Estimates, from a fitted model

For each compound: ML-estimated band gap [eV]; ML-estimated high-frequency dielectric constant
Eu₃MnAl₂Pd₉S₁₆ = 1.1 9.6
CaMg₀.₃₂Cd₁.₆₈N₂ = 1.4 7.2
ScAgS2 = 2.1 7.5
Ba2Ta2Zn2I4O19 = 3.7 4.05
Ni₀.₉₆Ge₀.₀₄Cu₂SnSe₄ = 1.1 12.3
Y2Te4O11 = 3.7 4.42
Y0.2Ga0.8N = 3.2 5.3
Ag₂HgP₂Se₆ = 1.9 7.9